Estimates, from a fitted model

Columns: ML-estimated energy gap [eV]; ML-estimated Debye temperature [K]; ML-estimated highest Γ-point phonon frequency [THz]
CaCuMo2O8 = 2.23, 360, 28
Ag6GeWSe8 = 1.10, 150, 9.3
BaSrGeS4 = 3.42, 230, 13
H16C6NCl0.95Br0.05 = 6.40, 290, 100
AgYSe2 = 1.86, 210, 5.9
Ca2MgAl2O6 = 6.78, 630, 25
Rb0.96Tl0.04YS2 = 3.80, 290, 8.4
Os0.85Ru0.15O2 = 0.62, 460, 23
BaY2CoS5 = 1.43, 290, 12
Gd3GaS6 = 2.77, 280, 11
Rh0.8Co0.2S3 = 1.21, 420, 14
Rb0.1Li0.9DyF4 = 10.74, 360, 15
P3ClO4 = 5.05, 240, 34
KSb0.9As0.1P2Se6 = 2.09, 160, 13
(NH4)2CuF4 = 3.94, 390, 86
K4ZnP1.6Si0.4 = 1.53, 220, 14
Ba2Ga2Se5 = 2.42, 200, 8.8
AlAgHg2Se4 = 0.97, 160, 11
GeS0.9O0.1 = 1.66, 270, 14
Dy0.97Tm0.03In3O6 = 3.36, 410, 19
Fe2GeSe4 = 0.58, 220, 9.1
BaYCuS3 = 2.41, 290, 8.9
In2Fe0.9Cd0.1Se4 = 1.33, 200, 7.1
B6Bi = 1.83, 640, 32
RbH3Ti0.06Si1.94O6 = 5.60, 370, 74
LiNiTe6As4P = 0.68, 200, 10
Cd4Sb1.9In0.1I3 = 1.86, 130, 5.2
CrTa0.05Nb0.95O4 = 2.43, 590, 26
In8S3.93Te11.07 [C2/c] = 1.19, 170, 8.3
NaV0.96P0.04CuO4 = 2.06, 430, 28
Zn0.95Mg0.05Ga2Se4 = 2.46, 260, 8.3
RbInSi2Se6 = 2.35, 180, 15